Surrogate-model predictions

An interstitial N atom complexed with C substituting for Zr in HfZrO4 in No. 7 (alloy in an ordered configuration) was studied in estimated HSE06, where its binding energy (positive if they attract) (between neutral defects) equals 1.66 eV.

Zr substituting for Sn complexed with C substituting for O in romarchite (SnO) was studied in surrogate HSE06, where its binding energy (positive if they attract) (Fermi level at the conduction band's bottom) equals 0.01 eV.

An As vacancy defect complexed with Mg substituting for In in CuAu-I ordered InGaAs2 in No. 115 (alloy in an ordered configuration) was studied in estimated HSE06, where its binding energy (positive if they attract) (between neutral defects) equals 1.14 eV.

An interstitial C atom complexed with Mg substituting for Be in wurtzite BeO in No. 186 was studied in estimated HSE06, where its binding energy (positive if they attract) (between neutral defects) equals 0.81 eV.

Within surrogate HSE06, an interstitial vanadium atom complexed with an interstitial C atom in cuprite Cu2O is found to have a binding energy (positive if they attract) (Fermi level at the valence band's top) of -0.04 eV.

Within ML-estimated HSE06, an interstitial Li atom complexed with Li substituting for Ga in GaAs is found to have a binding energy (positive if they attract) (Fermi level at mid-gap) of 0.97 eV.

An interstitial Co atom complexed with substitutional Al in C in No. 227 was studied in surrogate HSE06, where its binding energy (positive if they attract) (between neutral defects) equals 4.65 eV.

Zn substituting for Ga complexed with Sb substituting for Ga in GaN was studied in ML-HSE06, where its binding energy (positive if they attract) (Fermi level at mid-gap) equals 0.94 eV.